Estimated by a model fitted to DFT

formula, space group, system, theory, remark, result
HfZrO4, Pc, "N atom occupying an O site paired with Na substituting for Zr, an ordered alloy", surrogate HSE06, shallow levels aren't counted, thermodynamic charge transition level (0/-1) from the valence band 2.47 eV
alpha-Al2O3, R-3c, nearest-neighbour pair of the Be_i defect and substitutional F on the O site, surrogate HSE06, shallow levels aren't counted, location of ε(+1/-1) above the valence band edge 7.11 eV
bixbyite Sc2O3, -, first-neighbour pair formed by substitutional Cu on the Sc site and an interstitial Na atom, estimated HSE06, shallow levels aren't counted, "+1/0 level, VBM-referenced 1.28 eV"
wurtzite AlN, P63mc, Cl substituting for N next to a Be_i interstitial, estimated HSE06, shallow levels aren't counted, E(+4/+2) − E_VBM 2.67 eV
hafnon (HfSiO4), -, Mg on Hf's site next to Zn on Hf's site, surrogate HSE06, shallow levels aren't counted, thermodynamic -3/-4 level above the valence band 2.24 eV
β-Ga2O3, -, single O atom replacing Ga with F at a site normally held by O as its nearest neighbour, ML-predicted HSE06, shallow levels aren't counted, 0/-1 level relative to the VBM 3.4 eV
hexagonal La2O3, P-3m1, aluminum atom occupying a lanthanum site paired with a Fe_La substitution, estimated HSE06, shallow levels aren't counted, transition level for +1/0 relative to the VBM 1.01 eV
diamond, -, Cr at an interstitial site and Li at an interstitial site on neighbouring sites, estimated HSE06, shallow levels aren't counted, transition level for 0/-1 relative to the VBM 4.89 eV